- Zr4Mg2O (space group R-3c), Mg and Zr on each other's sites, charge: 0: ML-r2SCAN defect formation energy E_form of a closely spaced antisite pair 1.05 eV
- HfAg (space group Pmma), Ag and Hf on each other's sites, charge: 0: ML-r2SCAN defect formation energy E_form of a closely spaced antisite pair 1.33 eV
- In4AsSb3 (space group P-43m), As and In on each other's sites, charge: 0: ML-r2SCAN+rVV10 defect formation energy E_form of a closely spaced antisite pair 2.40 eV
- YbIn (space group P4_2/mnm), In and Yb on each other's sites, charge: 0: ML-r2SCAN defect formation energy E_form of a closely spaced antisite pair 2.03 eV
- LiOsO2F2 (space group P2_1/c), F and Li on each other's sites, charge: 0: ML-r2SCAN defect formation energy E_form of a closely spaced antisite pair 3.23 eV
- Os2SnB2 (space group Cmmm), Sn and Os on each other's sites, charge: 0: ML-r2SCAN defect formation energy E_form of a closely spaced antisite pair 3.67 eV
- CaV2O6 (space group Pbcn), V and Ca on each other's sites, charge: 0: ML-r2SCAN defect formation energy E_form of a closely spaced antisite pair 3.24 eV
- Li2NiN (space group P6/mmm), Ni and N on each other's sites, charge: 0: ML-r2SCAN defect formation energy E_form of a closely spaced antisite pair 3.01 eV